Surrogate-model predictions

Task: estimate the estimated r2SCAN+rVV10 result for the TiIr3(111)/Cu3Au(111) interface.
Answer: work per unit area to separate the interface into two free surfaces 4.15 J m⁻²

Q: What does estimated r2SCAN+rVV10 give for the vanadium diboride (10-12)/titanium aluminide (001) interface?
A: The work per unit area to separate the interface into two free surfaces is 5.59 J m⁻².

Task: estimate the estimated r2SCAN+rVV10 result for the Zr3O(0001)/YGa2(0001) interface.
Answer: work per unit area to separate the interface into two free surfaces 3.34 J m⁻²

Task: estimate the estimated r2SCAN+rVV10 result for the tantalum tetratelluride (110)/Si3Ge(112) [diamond structure (110)] interface (remark: this method failed a lab check: work of separation).
Answer: work per unit area to separate the interface into two free surfaces 1.1 J m⁻²

Q: What does estimated r2SCAN+rVV10 give for the TiRu(110)/antimony(01-15) interface?
A: The work per unit area to separate the interface into two free surfaces is 2.39 J m⁻².

Task: estimate the estimated r2SCAN+rVV10 result for the ScPd3(110)/lanthanum ferrite (100) interface (remark: this method failed a lab check: work of separation).
Answer: work per unit area to separate the interface into two free surfaces 2.32 J m⁻²

Task: estimate the estimated r2SCAN+rVV10 result for Imm2 Cu2SnTe3(010) on R-3m RbTmO2(10-14) (remark: this method failed a lab check: work of separation).
Answer: work per unit area to separate the interface into two free surfaces 0.47 J m⁻²

Q: What does estimated r2SCAN+rVV10 give for the trimolybdenum silicide (100)/OsAl2(001) interface (remark: this method failed a lab check: work of separation)?
A: The work per unit area to separate the interface into two free surfaces is 3.55 J m⁻².

Task: estimate the estimated r2SCAN+rVV10 result for silver(111) on top of sodium oxide (110) (antifluorite type) (remark: this method failed a lab check: a work of adhesion's change between two substrates).
Answer: reversible work per unit area to separate the interface into two free surfaces 0.83 J m⁻²

Q: What does estimated r2SCAN+rVV10 give for the cadmium cyanamide (11-20)/Cs2HgO2(110) interface?
A: The work per unit area to separate the interface into two free surfaces is 0.75 J m⁻².

Q: What does estimated r2SCAN+rVV10 give for the FeNi3(111)/Ba5Nb4O15(0001) interface (remark: this method failed a lab check: work of separation)?
A: The work per unit area to separate the interface into two free surfaces is 0.67 J m⁻².

Task: estimate the estimated r2SCAN+rVV10 result for silver(001) on top of yttrium hexaboride (111) (calcium hexaboride type) (remark: this method has passed no lab check, and failed one on pairs that react).
Answer: reversible work per unit area to separate the interface into two free surfaces 1.45 J m⁻²

Q: What does estimated r2SCAN+rVV10 give for Pnma Cr3C2(001) on P63/mmc Zr(10-10)?
A: The work per unit area to separate the interface into two free surfaces is 4.27 J m⁻².

Task: estimate the estimated r2SCAN+rVV10 result for the ruthenium dioxide (110)/Ti2GaC(0001) interface.
Answer: work per unit area to separate the interface into two free surfaces 5.58 J m⁻²

Q: What does estimated r2SCAN+rVV10 give for the titanium digermanide (111)/yttrium monosilicide (010) interface?
A: The work per unit area to separate the interface into two free surfaces is 2.13 J m⁻².

Task: estimate the estimated r2SCAN+rVV10 result for the trinickel boride (010)/Sr2Sn(001) interface (remark: this method failed a lab check: work of separation).
Answer: work per unit area to separate the interface into two free surfaces 2.34 J m⁻²

Q: What does estimated r2SCAN+rVV10 give for the LaCu2(10-11)/barium orthoplumbate (001) interface (remark: this method failed a lab check: work of separation)?
A: The work per unit area to separate the interface into two free surfaces is 2.13 J m⁻².

Task: estimate the estimated r2SCAN+rVV10 result for Fm-3m CsF(100) on Fdd2 Ba3P4(100).
Answer: work per unit area to separate the interface into two free surfaces 0.43 J m⁻²

Task: estimate the estimated r2SCAN+rVV10 result for Y(0001) on Al-ended V2AlC(0001) (211 MAX structure) (remark: this method has passed no lab check, and failed one on pairs that react).
Answer: reversible work per unit area to separate the interface into two free surfaces 2.75 J m⁻²

Q: What does estimated r2SCAN+rVV10 give for the hafnium tritelluride (001)/silver indium sulfide (110) interface (remark: this method failed a lab check: work of separation)?
A: The work per unit area to separate the interface into two free surfaces is 0.27 J m⁻².

Q: What does estimated r2SCAN+rVV10 give for the CoGa(110)/bcc tungsten(110) interface?
A: The work per unit area to separate the interface into two free surfaces is 4.67 J m⁻².

Task: estimate the estimated r2SCAN+rVV10 result for the strontium polonide (100)/zinc diphosphide (001) interface.
Answer: work per unit area to separate the interface into two free surfaces 0.99 J m⁻²

Q: What does estimated r2SCAN+rVV10 give for the AlGaN2(010) [wurtzite (10-10)]/strontium nitride iodide (10-11) interface?
A: The work per unit area to separate the interface into two free surfaces is 0.71 J m⁻².

Task: estimate the estimated r2SCAN+rVV10 result for the yttrium monosilicide (001)/Nb4AlC3(0001) interface.
Answer: work per unit area to separate the interface into two free surfaces 2.99 J m⁻²

Task: estimate the estimated r2SCAN+rVV10 result for CuAu(101) on top of TaN-ended tantalum nitride (11−21) (ε-TaN structure) (remark: this method has passed no lab check, and failed one on pairs that react).
Answer: reversible work per unit area to separate the interface into two free surfaces 2.55 J m⁻²

Q: What does estimated r2SCAN+rVV10 give for the strontium disulfide (112)/rubidium oxide (110) interface?
A: The work per unit area to separate the interface into two free surfaces is 0.85 J m⁻².

Q: What does estimated r2SCAN+rVV10 give for the tantalum tetratelluride (100)/Ta2Te3(20-1) interface?
A: The work per unit area to separate the interface into two free surfaces is 0.28 J m⁻².

Q: What does estimated r2SCAN+rVV10 give for Al3Sc(111) on top of tantalum carbide (001) (rock salt type) (remark: this method has passed no lab check, and failed one on pairs that react)?
A: The reversible work per unit area to separate the interface into two free surfaces is 1.94 J m⁻².

Task: estimate the estimated r2SCAN+rVV10 result for the PdCu3(100)/RuGe(100) interface (remark: this method failed a lab check: work of separation).
Answer: work per unit area to separate the interface into two free surfaces 2.99 J m⁻²

Task: estimate the estimated r2SCAN+rVV10 result for the NdCd(111)/cesium oxide (0001) interface (remark: this method failed a lab check: work of separation).
Answer: work per unit area to separate the interface into two free surfaces 0.63 J m⁻²

Q: What does estimated r2SCAN+rVV10 give for the cesium(110)/gadolinium aluminate (100) interface (remark: this method failed a lab check: work of separation)?
A: The work per unit area to separate the interface into two free surfaces is 0.61 J m⁻².

Task: estimate the estimated r2SCAN+rVV10 result for the ErMg(111)/titanium diselenide (0001) interface.
Answer: work per unit area to separate the interface into two free surfaces 2.48 J m⁻²